Estimates for ideal, clean interfaces

{"compound": "face-centered cubic Au(100)/hexagonal LaZn5(0001) interface", "method": "ML-estimated r2SCAN+rVV10", "interfacial work of separation [J/m2]": 2.99}
{"compound": "Ga(010) on BN(0001) (layered boron nitride structure)", "method": "ML-estimated r2SCAN+rVV10", "remark": "this method failed its lab check", "interfacial work of separation [J/m2]": 0.29}